ML estimates for possibly hypothetical materials (not first-principles results).

We ran ML-hybrid DFT (HSE06) on Al3Lu4ScH8O8 (P1) and found that its estimated band-gap energy is 4.88 eV.